Neural-network predictions for known or invented materials

compound	theory	remark	effective work function [eV]
a-HfO$_{2}$ with a crystalline Ti$_{3}$BeN$_{4}$ metal gate	ML-DFT (r2SCAN)	a learned potential made the glass; this method failed a lab check	3.73